ML-r2SCAN meta-GGA gives Sr12VCr8Fe4Mo7O48 (P3c1) a formation energy of -2.58 eV/atom.

ML-r²SCAN+rVV10 predicts that ThWGe2 (Pnma) has a formation energy of -0.39 eV/atom.